Surrogate-model predictions

* face-centered cubic Al(110) on top of 3C-Ag(110): surrogate r2SCAN+rVV10 work of separation 2.34 J/m²
* hexagonal ZrNi3(10-10) on top of cubic CoGa(110): surrogate r2SCAN+rVV10 work of separation 3.75 J/m²
* cubic LaSb(100) on top of cubic HoTl(100): surrogate r2SCAN+rVV10 work of separation 1.58 J/m²
* cubic LaH2(111) on top of tetragonal ScVO4(101): surrogate r2SCAN+rVV10 (remark: this method failed a lab check: work of separation) work of separation 1.6 J/m²